Estimated by a model fitted to DFT

According to ML-estimated r2SCAN+rVV10, Im-3m Ta(110) on top of R-3c Al2O3(11-23) (remark: this method failed a lab check: work of separation) has an ideal work of separation of 2.12 J m⁻².
At the ML-estimated r2SCAN+rVV10 level, F-43m NiMnSb(100) on top of Pm-3m Pd3Sn(111) shows an ideal work of separation of 2.84 J m⁻².
According to ML-estimated r2SCAN+rVV10, I-42m V3S(101) on top of Pmn21 WTe2(001) has an ideal work of separation of 1.24 J m⁻².
According to ML-estimated r2SCAN+rVV10, P21/m ZrTe3(001) on Pa-3 PdAs2(100) has an ideal work of separation of 0.62 J m⁻².
At the ML-estimated r2SCAN+rVV10 level, Pm-3m YbIn(100) on Pnma GdGaO3(001) (remark: this method failed a lab check: work of separation) shows an ideal work of separation of 1.59 J m⁻².
According to ML-estimated r2SCAN+rVV10, Fm-3m LaSe(100) on top of P-62m TaN(10-10) has an ideal work of separation of 2.3 J m⁻².
According to ML-estimated r2SCAN+rVV10, Be(0001) on PdCoO2(01−12) (remark: this method has passed no lab check, and failed one on pairs that react) has an ideal work of separation of 2.85 J m⁻².
According to ML-estimated r2SCAN+rVV10, Pm-3n V3Ge(110) on Pm-3m ScPt(110) has an ideal work of separation of 3.69 J m⁻².
At the ML-estimated r2SCAN+rVV10 level, Cmcm ZrSi(010) on top of P63/m Nb3Te4(10-10) shows an ideal work of separation of 1.5 J m⁻².
According to ML-estimated r2SCAN+rVV10, P-31c Ti3O(0001) on top of R-3 MnTiO3(0001) (remark: this method failed a lab check: work of separation) has an ideal work of separation of 3.63 J m⁻².
At the ML-estimated r2SCAN+rVV10 level, P21/m ZrTe3(001) on top of C2/m Ni3Sn4(001) shows an ideal work of separation of 0.99 J m⁻².
At the ML-estimated r2SCAN+rVV10 level, Pm-3m HoRh(111) on top of Im-3m K(111) shows an ideal work of separation of 1.07 J m⁻².
At the ML-estimated r2SCAN+rVV10 level, Cmcm YGe(001) on top of P-421c Pd4Se(100) shows an ideal work of separation of 3.6 J m⁻².
At the ML-estimated r2SCAN+rVV10 level, I4/mmm MoSi2(110) on top of Fm-3m Na2Te(111) (remark: this method failed a lab check: work of separation) shows an ideal work of separation of 0.62 J m⁻².
At the ML-estimated r2SCAN+rVV10 level, Fm-3m HfO2(110) on top of Cmc21 Ge2ON2(110) shows an ideal work of separation of 2.26 J m⁻².
According to ML-estimated r2SCAN+rVV10, Rh(001) on Ni2B(101) (remark: this method has passed no lab check, and failed one on pairs that react) has an ideal work of separation of 4.61 J m⁻².
According to ML-estimated r2SCAN+rVV10, Fm-3m Pt(110) on top of Pm-3n Mo3Si(110) has an ideal work of separation of 6.23 J m⁻².
According to ML-estimated r2SCAN+rVV10, V(110) on Ca-terminated CaSnO3(010) (remark: this method failed a lab check: a work of adhesion's change between two substrates) has an ideal work of separation of 1.82 J m⁻².
According to ML-estimated r2SCAN+rVV10, Fm-3m Th(111) on P63/mmc Tm(10-11) has an ideal work of separation of 2.29 J m⁻².
According to ML-estimated r2SCAN+rVV10, I4/mmm Ba2ZrO4(001) on top of P-6m2 InSe(0001) has an ideal work of separation of 0.31 J m⁻².
At the ML-estimated r2SCAN+rVV10 level, Fm-3m Au(111) on top of P63mc CdBr2(0001) (remark: this method failed a lab check: work of separation) shows an ideal work of separation of 0.37 J m⁻².
According to ML-estimated r2SCAN+rVV10, Pm-3m CoAl(110) on top of P6/mmm CoSn(10-10) has an ideal work of separation of 3.07 J m⁻².
At the ML-estimated r2SCAN+rVV10 level, Pm-3m Pd3Sn(111) on top of Fddd Ag2SO4(001) (remark: this method failed a lab check: work of separation) shows an ideal work of separation of 1.17 J m⁻².
According to ML-estimated r2SCAN+rVV10, Fm-3m Ni(111) on top of Fd-3m PrMg2(111) has an ideal work of separation of 3.17 J m⁻².